ML-r2SCAN predicts that the a-SiO₂–AuZr interface (remark: a learned potential made the glass; this method failed a lab check) has an effective work function (EWF) of 3.94 eV.